## triclinic ScMn$_{2}$SbO$_{6}$ (P1)
ML-r2SCAN+U results
hole mass: 6.0 m_e

## hexagonal ZrScC$_{2}$ (P6$_{3}$/mmc)
ML-r2SCAN meta-GGA results
formation energy: -0.65 eV/atom

## BiVO$_{4}$ (010) [C2/c] with a ZrO$_{2}$ (110) [Fm$\bar{3}$m] overlayer
ML-r2SCAN+rVV10 results
remark: this method failed a lab check
work of separation: 1.37 J/m²

## P63/mmc Zr(0001) on I222 Ag2BaSnS4(010), fit 2
ML-r2SCAN+rVV10 with HSE06 band edges results
remark: this method failed a lab check
electron barrier: 0.74 eV

## rhombohedral InScSe$_{2}$ (R3m), Ti incorporated on the In sublattice
ML-r2SCAN+rVV10 with HSE06 band edges results
remark: further charges may be stable
transition level above valence band (0/-1): 0.27 eV

## cubic ThTe (Fm$\bar{3}$m)
ML-r2SCAN meta-GGA results
resistivity at 300 K: 26.4 μΩ cm

## Si covered by Hf$_{2}$Nb$_{2}$O$_{9}$
ML-r2SCAN with hybrid band edges results
remark: a learned potential made the glass; this method failed a lab check
electron barrier: 0.48 eV

## monoclinic PtFe$_{3}$In$_{2}$ (C2)
ML-r2SCAN meta-GGA results
plasma energy in r2SCAN: 3.79 eV